A fitted model's guesses for real and hypothetical materials:

ML-DFT (r2SCAN) predicts that Sc3HfCu2 (P4mm) has a plasma frequency of 3.15 eV.